bcc Ta(110)/rhombohedral RbErO2(0001)
functional: ML-r2SCAN+rVV10 with HSE06 band edges
remark: this method failed a lab check; 4f levels left out
electron barrier: 4.43 eV

P4/mbm V3B2(100) on Pbcn Rh2O3(100)
functional: ML-r2SCAN+rVV10 with HSE06 band edges
remark: this method failed a lab check
electron barrier: 0.93 eV

cubic LuMg(100)/pyrochlore La2Sn2O7(100)
functional: ML-r2SCAN+rVV10 with HSE06 band edges
remark: this method failed a lab check
electron barrier: -0.04 eV

I41/amd Sn(110) on P-43m Cu3VSe4(110)
functional: ML-r2SCAN+rVV10 with HSE06 band edges
remark: this method failed a lab check
electron barrier: 0.92 eV

marcasite-type CuSe2(101)/cubic C(100)
functional: ML-r2SCAN+rVV10 with HSE06 band edges
remark: this method failed a lab check
electron barrier: 3.98 eV

fcc Pt(100)/monoclinic HgCdO2(010)
functional: ML-r2SCAN+rVV10 with HSE06 band edges
remark: this method failed a lab check
electron barrier: 0.26 eV

I41/amd YSi2(001) on P-4m2 AlGaAs2(001) [zincblende (100)]
functional: ML-r2SCAN+rVV10 with HSE06 band edges
remark: this method failed a lab check
electron barrier: 1.11 eV

hcp Os(10-10)/monoclinic InGa3N4(010) [wurtzite (11-20)]
functional: ML-r2SCAN+rVV10 with HSE06 band edges
remark: this method failed a lab check
electron barrier: 0.42 eV

orthorhombic Pd2B(101)/orthorhombic PdSe2(001)
functional: ML-r2SCAN+rVV10 with HSE06 band edges
remark: this method failed a lab check
electron barrier: 0.35 eV

I4/mmm TiAl3(101) on I4/mmm Sr2ZnN2(110)
functional: ML-r2SCAN+rVV10 with HSE06 band edges
remark: this method failed a lab check
electron barrier: 0.06 eV

tetragonal Hf5Te4(100)/cubic SnF3(111)
functional: ML-r2SCAN+rVV10 with HSE06 band edges
remark: this method failed a lab check
electron barrier: 0.74 eV

hexagonal Hf5Ge3(10-10)/orthorhombic MoO3(100)
functional: ML-r2SCAN+rVV10 with HSE06 band edges
remark: this method failed a lab check
electron barrier: 0.19 eV

cubic AuZn(110)/cubic TiNiSn(110)
functional: ML-r2SCAN+rVV10 with HSE06 band edges
remark: this method failed a lab check
electron barrier: 0.03 eV

cubic TiW(111) [bcc (111)]/SrAgAs(0001) (P63/mmc)
functional: ML-r2SCAN+rVV10 with HSE06 band edges
remark: this method failed a lab check
electron barrier: 0.48 eV

tetragonal CuAu(101)/cubic InSb(110)
functional: ML-r2SCAN+rVV10 with HSE06 band edges
remark: this method failed a lab check
electron barrier: -0.24 eV

tetragonal MoO2(100)/orthorhombic Bi2S3(100)
functional: ML-r2SCAN+rVV10 with HSE06 band edges
remark: this method failed a lab check
electron barrier: 0.67 eV

β-W(100)/rhombohedral LaCuO2(01-12)
functional: ML-r2SCAN+rVV10 with HSE06 band edges
remark: this method failed a lab check
electron barrier: 1.39 eV

fcc Au(111)/tetragonal Sr2ZnN2(001)
functional: ML-r2SCAN+rVV10 with HSE06 band edges
remark: this method failed a lab check
electron barrier: 1.26 eV

D022 NbGa3(112)/tetragonal InGaP2(100) [zincblende (110)]
functional: ML-r2SCAN+rVV10 with HSE06 band edges
remark: this method failed a lab check
electron barrier: 0.80 eV

hexagonal Cd(0001)/trigonal Si3N4(10-10)
functional: ML-r2SCAN+rVV10 with HSE06 band edges
remark: this method failed a lab check
electron barrier: 4.10 eV

tetragonal V3B2(100)/cubic ZrO2(110), coincidence cell 2
functional: ML-r2SCAN+rVV10 with HSE06 band edges
remark: this method failed a lab check
electron barrier: 0.96 eV

cubic YB6(111)/monoclinic LuNbO4(010)
functional: ML-r2SCAN+rVV10 with HSE06 band edges
remark: this method failed a lab check
electron barrier: 0.45 eV

cubic NbC(100)/tetragonal BaMoO4(001)
functional: ML-r2SCAN+rVV10 with HSE06 band edges
remark: this method failed a lab check
electron barrier: 0.76 eV

tetragonal Sn(100)/hexagonal GaN(10-10)
functional: ML-r2SCAN+rVV10 with HSE06 band edges
remark: this method failed a lab check
electron barrier: 1.06 eV

tetragonal Ta4N5(001)/tetragonal SnO2(100)
functional: ML-r2SCAN+rVV10 with HSE06 band edges
remark: this method failed a lab check
electron barrier: -0.47 eV

WC-type MoP(10-10)/tetragonal Sr4As2O(001)
functional: ML-r2SCAN+rVV10 with HSE06 band edges
remark: this method failed a lab check
electron barrier: 0.85 eV

orthorhombic ZrPtGe(001)/trigonal Ge2Sb2Te5(0001)
functional: ML-r2SCAN+rVV10 with HSE06 band edges
remark: this method failed a lab check
electron barrier: 0.00 eV

CrB-type NiB(010)/orthorhombic AlInN2(010) [wurtzite (10-10)], coincidence cell 3
functional: ML-r2SCAN+rVV10 with HSE06 band edges
remark: this method failed a lab check
electron barrier: 0.85 eV

Pnma TiSi(001) on Fm-3m MgO(100)
functional: ML-r2SCAN+rVV10 with HSE06 band edges
remark: this method failed a lab check
electron barrier: 2.82 eV

orthorhombic RuB2(100)/hexagonal InGaO3(0001)
functional: ML-r2SCAN+rVV10 with HSE06 band edges
remark: this method failed a lab check
electron barrier: -0.20 eV

P6/mmm LaZn5(0001) on P-4m2 AlGaAs2(100) [zincblende (110)]
functional: ML-r2SCAN+rVV10 with HSE06 band edges
remark: this method failed a lab check
electron barrier: 0.87 eV

hexagonal Ru(10-10)/Sm2O3(01-12) (R-3c)
functional: ML-r2SCAN+rVV10 with HSE06 band edges
remark: this method failed a lab check; 4f levels left out
electron barrier: 2.36 eV